We used a machine-learned model to estimate what the named method would give for every value below; these are not calculations or measurements. Some random noise has been added.

We report the ML-estimated HSE06 neutral complex binding energy for the nearest-neighbour pair of Co at an interstitial site and one Sr atom in place of a host Al atom in α-Al2O3 as about 6.88 eV.
In the ML-estimated r2SCAN description of Pd at an interstitial site placed at the Re-on-Si(001) interface (remark: an idealized interface), the bulk-to-interface transfer energy (dopant energy at the best interface site minus that in the semiconductor) is -1.76 eV.
Next is a single F atom replacing Mo directly beside a single C adatom in monolayer MoTe2, where ML-estimated HSE06 puts the binding energy (neutral pair relative to its separate neutral parts, positive if bound) at 1.7 eV.
Question: For a vacant site bordered by four P in substitutional positions in Ge (Fd-3m) (remark: all defects neutral), what is the total vacancy-dopant binding energy in ML-estimated HSE06? Answer: 5.89 eV.
Density functional theory with ML-estimated r2SCAN puts the film-substrate work of separation (including relaxation, with the impurity remaining on the surface where it is more stable) for a film of Ir(111) on O-ended PtCoO2(0001) (delafossite structure) with 0.57 ML of Cl at the interface (remark: not checked against measurements) at about 0.02 J/m².
Modelling substitutional In at the interface that Si(110) forms with Ir2Si (remark: an idealized interface) with ML-estimated r2SCAN, one finds that the segregation energy (best interface site versus semiconductor bulk, negative values favour pile-up) is -1.4 eV.
Q: What is the ML-estimated HSE06 pair binding energy (energy of the isolated neutral defects minus that of the neutral pair) for θ-Al2O3 with substitutional Se on the O site sitting right next to an interstitial Ru atom? A: 0.4 eV.
The ML-estimated r2SCAN data give the segregation energy per dopant atom for the NbIr (relaxed from COD 2310164)/SiGe(001) interface with an extra Li atom between lattice sites (remark: an idealized interface) as -1.5 eV.
For the segregation energy for an interface between Sn and Si(111) containing an interstitial Cr atom (remark: an idealized interface), the ML-estimated r2SCAN value is about -1.1 eV.
